Task: estimate the ML-r²SCAN+rVV10 result for Bi3LaO9 (#162).
Answer: CBM effective mass 0.4 m0

Task: estimate the ML-r²SCAN+rVV10 result for BL PTeO4(OH) (remark: this method failed a lab check).
Answer: separation energy per unit area 0.36 J/m2

Q: What does ML-HSE give for amorphous Sr0.52Ge0.34La0.14OxNy (N/(N+O) = 0.07) (remark: a learned potential made the glass)?
A: The predicted gap with tail states is 4.1 eV.

Q: What does ML-r²SCAN+rVV10 give for Fm-3m YP(100) on C2/m As2Te3(001) (remark: this method failed a lab check)?
A: The work of separation per unit area is 0.6 J/m2.

Task: estimate the ML-r²SCAN with HSE06's shift result for amorphous Lu2O3-B2O3-GeO2 (42.1 mol% B2O3 and 13.1 mol% GeO2, balance Lu2O3) (remark: a learned potential made the glass; this method failed a lab check).
Answer: predicted band gap energy by the Tauc method 5.8 eV

Task: estimate the ML-r²SCAN result for Mg12ScY3 (#123).
Answer: intraband plasma frequency 4.1 eV

Q: What does an ML model of the study of adsorption in HSE06 (starting from r²SCAN's structures) give for the (0001) surface of Co2Ag5 (P63/mmc)?
A: The energy of adsorption of CO from the Heyd–Scuseria–Ernzerhof (HSE06) functional is -0.3 eV.

Task: estimate the ML-HSE result for the B_i defect in zinc-blende boron bismuthide (remark: further charges may be stable).
Answer: charge-state transition level (0/+) referenced to the VBM 0.4 eV

Task: estimate the ML-r²SCAN result for Co75Cr14Hf11 glass (remark: a learned potential made the glass).
Answer: density 9.6 g cm⁻³

Task: estimate the ML-HSE result for the Si_O defect in titanium(IV) oxide (#60) (remark: further charges may be stable).
Answer: charge-state transition level (0/+) referenced to the VBM 3.5 eV

Task: estimate the ML-HSEsol result for Ba16SnTe32Ti7 (#8).
Answer: predicted electronic band gap 1.3 eV

Task: estimate the ML-r²SCAN result for CuInMg2Sc2Ti2 (#115).
Answer: intraband plasma frequency 2.0 eV

Q: What does ML-r²SCAN give for a-HfSiO4 with a W3Ru metal gate, with 2 interfacial O atoms per nm² (remark: a learned potential made the glass)?
A: The work of adhesion W_ad for rigid separation is 1.6 J/m2.

Q: What does ML-r²SCAN give for Ga2SiS (I-42d) (at 300 K)?
A: The κ_L (isotopically pure) is 13 W/mK.

Task: estimate the ML-r²SCAN+rVV10 result for stannous sulfide (#206) (at a temperature of 300 K).
Answer: κ_L (isotopically pure) 1.8 W/mK

Q: What does ML-r²SCAN+rVV10 on a learned potential's paths give for O migration by the vacancy mechanism in Si3PdPb2O10 (P63mc) (charge: -2, path: the easiest)?
A: The activation energy for migration is 1.0 eV.

Q: What does ML-r²SCAN+rVV10 with HSE06 band edges give for P63/mmc Tc(0001) on P-3m1 Ba3MgNb2O9(0001) (remark: this method failed a lab check)?
A: The Schottky barrier Φ_n is 0.6 eV.

Q: What does ML-r²SCAN give for amorphous Te0.64Zr0.36O2 (remark: a learned potential made the glass)?
A: The zero-frequency dielectric constant is 18.

Task: estimate the ML-r²SCAN+rVV10 with HSE06 band edges result for a Ca2Ge(011)/PbTi3O7(100) junction.
Answer: VBO (film relative to the substrate) 2.8 eV

Task: estimate the ML-HSE06 + SOC result for Ga0.875Al0.125As/AlP0.5As0.5 on a (001) GaAs substrate (remark: this method failed a lab check).
Answer: VBO (first layer relative to the second layer) 0.7 eV

Task: estimate the ML-r²SCAN+rVV10 result for Fr2RbNbTe4 (I-42m).
Answer: predicted electronic band gap 1.4 eV

Task: estimate the ML-r²SCAN result for Ca2Sr3 (#166).
Answer: intraband plasma frequency 2.1 eV

Q: What does ML-r²SCAN+rVV10 give for amorphous Na46B24Mg20In10 oxide (remark: a learned potential made the glass)?
A: The E_form is -2.3 eV per atom.

Task: estimate the ML-r²SCAN with HSE06 band edges result for the H_i defect in rubidium magnesium trifluoride (#221) (under the most favorable growth conditions for the defect) (remark: further charges may be stable).
Answer: E_form (E_F at midgap) 2.2 eV